Estimates, from a fitted model

Each compound, then its ML-estimated bulk modulus [gigapascals]
yttrium ruthenium arsenide (YRu<sub>4</sub>As<sub>12</sub>) (Im-3, cubic): 130
AsCl<sub>6</sub>FeMn: 18
O<sub>4</sub>SeSi: 45
holmium zirconium oxide (Ho<sub>2</sub>Zr<sub>2</sub>O<sub>7</sub>): 170
Sr2Mg0.9Ca0.1Si2O7: 100
yttrium silver sulfide (YAgS<sub>2</sub>): 61
strontium osmium oxide (Sr<sub>2</sub>Os<sub>2</sub>O<sub>7</sub>): 150
Ge<sub>2</sub>Ho<sub>2</sub>MgSi<sub>2</sub>Zn<sub>4</sub>: 79